ML-HSE06 gives the (110) surface of Ra2TeSe2 in I4/mmm (from the bulk band edges) an ionization energy of 4.8 eV.

ML-HSE06 gives Ca2LaTaO6(111) in C2/m (from the bulk band edges) an ionization energy of 6.7 eV.

ML-r2SCAN gives the (111) surface of Pb2Pt3O8 in C2/m (from the bulk band edges) an ionization energy of 5.3 eV.

ML-r2SCAN predicts that the (110) surface of BaSrCa6Se4S4 in I4/mmm (from the bulk band edges) has an ionization energy of 4.6 eV.

ML-HSE06 predicts that SrCaHgGe(001) in P4/nmm (from the bulk band edges) has an ionization energy of 3.0 eV.

ML-HSE06 gives K2LiAlH6(01-12) in R-3m (from the bulk band edges) an ionization energy of 3.8 eV.

ML-HSE06 predicts that cubic HgF2(111) (from the bulk band edges) has an ionization energy of 9.2 eV.

ML-r2SCAN+rVV10 gives the (111) surface of SiSe2 in P21/c (from the bulk band edges) an ionization energy of 6.3 eV.

ML-r2SCAN predicts that Rb4OIBr(112) in Cmcm (from the bulk band edges) has an ionization energy of 2.3 eV.

ML-r2SCAN gives GaBF6(01-12) in R-3 (from the bulk band edges) an ionization energy of 11.6 eV.

ML-HSE06 predicts that LiSr2ReAs4(110) in P2_1/m (from the bulk band edges) has an ionization energy of 3.7 eV.

ML-r2SCAN+rVV10 predicts that the (110) surface of Bi2CuScSe5 in Cmc21 (from the bulk band edges) has an ionization energy of 5.0 eV.

ML-HSE06 predicts that the (001) surface of LiTa13O33 in C2/m (from the bulk band edges) has an ionization energy of 8.1 eV.

ML-r2SCAN gives double perovskite Sr2MgUO6(001) (from the bulk band edges) an ionization energy of 4.3 eV.

ML-HSE06 gives La2Te3(011) in Pnma (from the bulk band edges) an ionization energy of 4.9 eV.

ML-HSE06 predicts that Mg3Nb2O8(11-1) in C2/c (from the bulk band edges) has an ionization energy of 8.2 eV.

ML-HSE06 gives LiScMo3O8(0001) in P6_3mc (from the bulk band edges) an ionization energy of 4.9 eV.

ML-r2SCAN predicts that the (111) surface of NaPt3Br7F10 in C2/c (from the bulk band edges) has an ionization energy of 7.2 eV.

ML-r2SCAN predicts that the (131) surface of K3YAc2O6 in C2/m (from the bulk band edges) has an ionization energy of 3.8 eV.

ML-HSE06 predicts that EuBi2O4Cl(102) in P4/mmm (from the bulk band edges) has an ionization energy of 6.5 eV.

ML-r2SCAN predicts that BaCuF4(001) in I4/mcm (from the bulk band edges) has an ionization energy of 7.2 eV.

ML-r2SCAN gives the (001) surface of In2WO7 in I4/m (from the bulk band edges) an ionization energy of 7.5 eV.

ML-r2SCAN gives trirutile CoTa2O6(110) (from the bulk band edges) an ionization energy of 7.3 eV.

ML-r2SCAN+U predicts that NiZrO3(10-14) in R-3 (from the bulk band edges) has an ionization energy of 7.1 eV.

ML-r2SCAN+rVV10 gives Tb2MgS4(310) in Fd-3m (from the bulk band edges) (remark: 4f levels left out) an ionization energy of 6.1 eV.

ML-HSE06 predicts that the (0001) surface of CaTeO3 in P321 (from the bulk band edges) has an ionization energy of 5.9 eV.

ML-HSE06 gives the (101) surface of CuMg15O16 in I4/mmm (from the bulk band edges) an ionization energy of 5.5 eV.

ML-r2SCAN gives the (01-15) surface of K4Dy3BiS8 in R-3m (from the bulk band edges) (remark: 4f levels left out) an ionization energy of 4.9 eV.

ML-HSE06 predicts that KNaNdTaO5(001) in P4/nmm (from the bulk band edges) (remark: 4f levels left out) has an ionization energy of 5.1 eV.

ML-r2SCAN+U+rVV10 predicts that Rb2TcCl6(110) in C2/m (from the bulk band edges) has an ionization energy of 6.6 eV.

ML-HSE06 predicts that CeBe9Cu2P8(001) in I-4m2 (from the bulk band edges) has an ionization energy of 4.5 eV.

ML-HSE06 gives GeS2(211) in Ibam (from the bulk band edges) an ionization energy of 7.0 eV.